Every entry in this file is a machine-learned estimate of what the listed functional would return, not a calculated or measured result. Some random noise has been added.

The table lists the estimated r2SCAN segregation energy for a single Sn atom replacing Si placed at the Ti2In5-on-Si(111) interface (remark: an idealized interface) as -0.7 eV.
The dopant segregation energy (best interface site relative to the semiconductor interior, negative if the interface is preferred) for one Co atom in an interstitial position sitting between the PdGe film and the Si(111) surface (remark: an idealized interface), according to estimated r2SCAN, is -1.91 eV.
In the estimated r2SCAN description of substitutional Bi at the interface of Si(110) with an overlayer of PdSi (remark: an idealized interface), the segregation energy (negative when the best interface site is more stable than a site inside the semiconductor) is -1.2 eV.
Evaluating the interfacial dopant segregation energy for substitutional N at the interface of CaPb3 on Si(001) (remark: an idealized interface) with estimated r2SCAN gives -2.5 eV.
Question: For one Ga atom in place of a host Si atom at the interface between Rh2Sb and Si(110) (remark: an idealized interface), what is the interface segregation energy in estimated r2SCAN? Answer: -0.9 eV.
Here the segregation energy (negative when the best interface site is more stable than a site inside the semiconductor) for one N atom in place of a host Si atom at the Si(001) face beneath a layer of WSi2 (remark: an idealized interface) is given by estimated r2SCAN as -1.6 eV.
The estimated r2SCAN result for the dopant segregation energy (positive if the dopant prefers the semiconductor interior to every interface site) of one Se atom in place of a host Si atom in the interfacial region of amorphous Tm0.7Al0.3O0.91N0.39/SiGe3(001) (remark: an idealized interface; a learned potential made the glass) is -2.6 eV.
When Hf at an interstitial site where Rh2Ge (Co2Si type) meets Si(001) (remark: an idealized interface) is treated with estimated r2SCAN, the segregation energy (best interface site versus semiconductor bulk, negative values favour pile-up) is about -2.9 eV.
Density functional theory with estimated r2SCAN puts the bulk-to-interface transfer energy (dopant energy at the best interface site minus that in the semiconductor) for Mg occupying one Si site placed at the IrO2-on-Si(001) interface (remark: an idealized interface) at -2.8 eV.
For YZn (relaxed from COD 1541248) on Si(110) with one Pt atom in an interstitial position at the interface (remark: an idealized interface), the segregation energy (dopant energy at the best interface site minus that inside the semiconductor) at the estimated r2SCAN level of theory is about -2.39 eV.
With exchange and correlation described by estimated r2SCAN, the segregation energy for the Mn_i defect where La (fcc) meets Si(111) (remark: an idealized interface) is about -1.9 eV.
The entry for the In-on-Ge substitution at the Os/Ge(001) interface (remark: an idealized interface) records the estimated r2SCAN segregation energy (dopant energy at the best interface site minus that inside the semiconductor) as -0.7 eV.
What does estimated r2SCAN give for the interface segregation energy (lowest-energy interface site minus semiconductor bulk site) of Ga substituting for Si at the plane of contact between Ta5B6 and Si(110) (remark: an idealized interface)? about -0.8 eV.
If you need the interface segregation energy (lowest-energy interface site minus semiconductor bulk site) for an interface between Ru and SiGe(110) containing Mg at a site normally held by Si (remark: an idealized interface), estimated r2SCAN gives -1.8 eV.
